Calculated results with some random noise added

Calculations on In on Hf's site next to Sn on Hf's site in monoclinic HfO2 (P21/c) with approximate HSE06 yield a binding energy (positive if they attract) (In_Hf(0) + Sn_Hf(0) → In_Hf–Sn_Hf(0)) of 0 eV. Calculations on the (V_O + C_O) complex in corundum (alumina) with approximate HSE06 yield a binding energy (positive if they attract) (C_O(0) + v_O(+1) → C_O–v_O(+1)) of 2.38 eV.